Formula  Symmetry  Method  Im ε_inter at ħω = 2 eV
PtAl2Rh2Zn2  P4mm  ML-r²SCAN  14.3
hexagonal Pt6In2Te  P-62m  ML-r²SCAN  25.4